# A fitted model's guesses for possibly hypothetical materials

[ML-DFT (r2SCAN)] Sr2PdI3Br4 [Pm]: clamped-ion permittivity ε_∞ computed with the r2SCAN functional = 7.17
[ML-hybrid DFT (HSE06)] PdTl₄Sr₂I₆Cl₄ [I4/mmm, #139]: ε_∞ = 4.72
[ML-r²SCAN and r²SCAN+rVV10] HfCs₂As₂ [Cmc2₁, #36]: ε_∞ = 6.65
[ML-hybrid DFT (HSE06)] CdNa₄TeO₆ [C2, #5]: ε_∞ = 3.04